These calculated values have been blurred a little, so none is exact

Within approximate hybrid DFT (HSE06), a sulfur–aluminum defect pair (S_O–Al_Hf) in baddeleyite-type hafnium(IV) oxide (remark: a level of Al_Hf–S_O may be missing) is found to have an ε(+3/−1) − E_v of 2.12 eV.